Surrogate-model predictions

Task: estimate the ML-predicted DFT-HSE06 result for Zn<sub>Si</sub>–Hf<sub>Si</sub> in β-Si<sub>3</sub>N<sub>4</sub> (remark: shallow levels aren't counted).
Answer: ε(0/1−) − E<sub>v</sub> 0.81 eV

Task: estimate the ML-predicted DFT-HSE06 result for Mn<sub>Zn</sub>–Ge<sub>Zn</sub> in zincblende ZnSe [F-43m] (remark: shallow levels aren't counted).
Answer: ε(1+/0) − E<sub>v</sub> 1.64 eV